Mg2MnTaO6 (P1) | ML-r²SCAN+U and HSE06 | static dielectric constant: 17.9
Mg2RuO4 (Fd-3m) | ML-r²SCAN+U | static dielectric constant: 12.1
ZnCd2S3 (R-3c) | ML-r²SCAN | static dielectric constant: 14.8
Ba2Mg3As4O13 (Cmc2_1) | ML-r²SCANh | static dielectric constant: 8.5
MgCrIrS4 (Imma) | ML-r²SCAN and PBEsol+U | static dielectric constant: 11.6
Be3P2 (Pmma) | ML-r²SCAN+rVV10 | static dielectric constant: 15.0
Ba3ZnO4 (Pmc2_1) | ML-r²SCAN | static dielectric constant: 20.7
RbTlCdCl6 (P2_1/c) | ML-HSEsol | static dielectric constant: 7.2
KNp2CuS4 (Cmc2_1) | ML-r²SCAN | static dielectric constant: 15.9
MgSnO3 (Pbca) | ML-r²SCANh | static dielectric constant: 10.4
AgScZrS4 (Imma) | ML-r²SCAN and r²SCAN+rVV10 | static dielectric constant: 22.9
Gd2Ge2O7 (Fd-3m) | ML-r²SCAN | static dielectric constant: 18.2
ordered Sr0.8Ca0.2O (P6_3/mmc) | ML-r²SCAN+U, with HSE06's ε∞ | static dielectric constant: 16.1
Ga2TiO5 (Pnma) | ML-r²SCAN | static dielectric constant: 24.6
CaTiGe2O6 (P2_1/c) | ML-r²SCAN and HSE06 | static dielectric constant: 15.0
GaAl4As5 (Imm2) | ML-r²SCAN | static dielectric constant: 10.8
SrBi3Tb3ZrO12 (R3) | ML-r²SCAN+U and HSE06 | static dielectric constant: 25.4
Zr2O3(TeO3) (Pmmn) | ML-r²SCAN+U and HSE06 | static dielectric constant: 22.8
Ba2Ca2BiSbO (I4mm) | ML-r²SCAN and r²SCAN+rVV10 | static dielectric constant: 19.9
InGaP2S8 (P3m1) | ML-r²SCAN and r²SCAN+rVV10 | static dielectric constant: 8.7
Na2MgMnF6 (R3) | ML-r²SCAN+U, with HSE06's ε∞ | static dielectric constant: 7.1
SrBrF5 (P-1) | ML-PBE0 | static dielectric constant: 6.44
CaBi6O4(PO4)4 (P-1) | ML-r²SCAN | static dielectric constant: 34.3
NaCrTcPbO8 (Cm) | ML-r²SCAN | static dielectric constant: 11.7
Mg2MnSnO6 (R3) | ML-r²SCAN, with HSE06's ε∞ | static dielectric constant: 12.5
Cs2Mo3O8 (P4bm) | ML-r²SCAN+U and HSE06 | static dielectric constant: 10.8
NiTeO4 (P2/c) | ML-r²SCAN+U, with HSE06's ε∞ | static dielectric constant: 10.1
Ra3VNiBSb2O13 (P-1) | ML-r²SCAN+U and HSE06 | static dielectric constant: 11.8
LuAl3O6 (Ia-3) | ML-PBE0 | static dielectric constant: 11.5
Ba2Ag(BO3)2 (C2/m) | ML-r²SCAN | static dielectric constant: 12.5
TiSnO4 (Pbcn) | ML-r²SCAN and r²SCAN+rVV10 | static dielectric constant: 39.6
LiGaSi2O6 (C2/c) | ML-r²SCAN and r²SCAN+rVV10 | static dielectric constant: 8.8